Properties predicted by machine learning for known or invented materials (not first-principles results):

Calculations on a neutral Rh vacancy in U3Rh3Sb4 (I-43d) (Rh-rich) with ML-r²SCAN yield a ΔEf of 1.47 eV.
Calculations on the V₂ZrSrO₈ (11-20) surface (P-3m1) (from the bulk band edges) with ML-HSE yield a VBM depth below vacuum of 8.76 eV.
With ML-HSE06 with spin–orbit coupling, we obtain for In0.1875Ga0.8125Sb/In0.0625Al0.9375As on InP(001) (remark: this method failed a lab check) a VBO (In₀.₁₈₇₅Ga₀.₈₁₂₅Sb − In₀.₀₆₂₅Al₀.₉₃₇₅As) of 1.33 eV.
Calculations on cubic GeTe(110)/tetragonal Pb₂ZrTiO₆(100) [perovskite (110)], coincidence cell 2 with ML-r²SCAN+rVV10 (remark: this method failed a lab check) yield a work of interfacial separation of 0.83 J/m^2.
Calculations on Te_Sb in aluminium antimonide (F-43m) (in the growth regime where the defect forms most readily) with ML-r²SCAN+rVV10 with HSE06 band edges (remark: further charges may be stable) yield a defect formation energy with EF halfway between the VBM and CBM of 0.45 eV.
Calculations on a film of orthorhombic SrIn₂O₄(001) on tetragonal MgF₂(100), coincidence cell 2 with ML-r²SCAN+rVV10 with HSE06 band edges yield a VBO (SrIn₂O₄ − MgF₂) of 3.45 eV.
Calculations on V_F in AsOF (P2₁/c) with ML-r²SCAN with HSE06 band edges (remark: further charges may be stable) yield a (1+/0) charge transition level above the VBM of 2.38 eV.
With ML-r²SCAN+rVV10, we obtain for cubic ScPd₃(100)/tetragonal TaBO₄(110) (remark: this method failed a lab check) a work of interfacial separation of 1.63 J/m^2.
With ML-r²SCAN with HSE06 band edges, we obtain for Ti₃Au/H-terminated diamond(110) (remark: this method failed a lab check) a ΦBn of 4.84 eV.
Calculations on HfPt on amorphous ZrO2 with 7 O/nm² between them with ML-r²SCAN (remark: a learned potential made the glass) yield an unrelaxed work of adhesion of 4.24 J/m^2.
Calculations on GdCdTiSbO7 (Imma) with ML-r²SCAN yield an electron effective mass m* of 0.82 m₀.
Calculations on the β-Al₀.₂₅In₀.₅Ga₁.₂₅O₃/β-Al₁.₅Ga₀.₅O₃ interface, coherently strained to (−201)-oriented β-Al₀.₅In₀.₅GaO₃ with an ML model of a dielectric-dependent hybrid with spin–orbit coupling (remark: this method failed a lab check) yield a CBO (β-Al₁.₅Ga₀.₅O₃ − β-Al₀.₂₅In₀.₅Ga₁.₂₅O₃) of 1.03 eV.
Calculations on WOs₃Ni₁₄Co₆ (C2) with ML-r²SCAN yield an average linear thermal expansivity at T = 300 K of 10.0 ppm/K.
With ML-r²SCAN+rVV10, we obtain for a-MgO–ZnO–BaO (55 mol% MgO, 33 mol% ZnO, 12 mol% BaO) (remark: a learned potential made the glass) an E_form of -2.42 eV atom⁻¹.
With ML-r²SCAN+rVV10, we obtain for a-Ta₂O₅–Al₂O₃–ZrO₂–TiO₂ (46 mol% Ta₂O₅, 15.3 mol% Al₂O₃, 29 mol% ZrO₂, 9.7 mol% TiO₂) (remark: a learned potential made the glass) a density of 6.50 g/cc.
With ML-r²SCAN, we obtain for HgCaP₂O₇ (P-1) an ion-clamped dielectric constant of 3.16.
Calculations on ZrBi/F-terminated diamond(001) with ML-r²SCAN with HSE06 band edges (remark: this method failed a lab check) yield a ΦBn of 0.64 eV.
Calculations on the (130) surface of DyVO4 (I41/a) with ML-r²SCAN+rVV10 (remark: 4f levels left out) yield a VBM depth below vacuum of 7.29 eV.
With ML-r²SCAN+rVV10 with HSE06 band edges, we obtain for La(001) on LaScO3(001) (orthorhombic perovskite structure) a ΦBn of 1.30 eV.
Calculations on TaRh₃/GaAs(110) with ML-r²SCAN yield an interfacial energy of 0.75 J/m^2.
With ML-RPBE, we obtain for the (010) surface of PdZn (Pmn21) a NH adsorption energy (RPBE) of 1.09 eV.
Calculations on PdSc₂Cs₂Se₃O₈ (Cmc2₁) with ML-HSE yield an estimated energy band gap of 3.21 eV.
With ML-r²SCAN+rVV10, we obtain for the (111) surface of BaLu2S4 (Pnma) a surface energy of 0.97 J/m^2.
With ML-r²SCAN, we obtain for V₃Tc₂B₆ (Cmmm) a shear elastic modulus of 219 GPa.
With ML-r²SCAN+rVV10, we obtain for BiTeI (F-43m) an effective mass of a hole (m*h) of 1.32 m₀.
With ML-r²SCAN+rVV10, we obtain for the Mn₃MgGeSe₂ (001) surface (P4/nmm) a VBM depth below vacuum of 4.58 eV.
Calculations on the GaAs₀.₂₅Sb₀.₇₅/InAs₀.₃₁₂₅P₀.₆₈₇₅ interface, coherently strained to (001)-oriented MgSe with ML-HSE06 with spin–orbit coupling (remark: this method failed a lab check) yield a VBO (GaAs₀.₂₅Sb₀.₇₅ − InAs₀.₃₁₂₅P₀.₆₈₇₅) of 0.85 eV.
Calculations on the In₀.₄₃₇₅Al₀.₅₆₂₅As₀.₄₃₇₅P₀.₅₆₂₅/Ge interface, coherently strained to (110)-oriented In₀.₇₅Al₀.₂₅P with ML-HSE06 with spin–orbit coupling (remark: this method failed a lab check) yield a CBO (Ge − In₀.₄₃₇₅Al₀.₅₆₂₅As₀.₄₃₇₅P₀.₅₆₂₅) of -0.57 eV.
With ML-r²SCAN, we obtain for Ag₆CrZrSrS₈ (P1) an estimated energy band gap of 0.08 eV.
With ML-RPBE, we obtain for the Ni₂Co₂V (511) surface (Cmmm) an E_ads(O) from RPBE of -1.12 eV.
With ML-HSE, we obtain for Al₂SiO₅ (P-1) an estimated energy band gap of 7.91 eV.
Calculations on Rb2MgHgF6 (P-3m1) with ML-r²SCAN yield an electron effective mass m* of 0.77 m₀.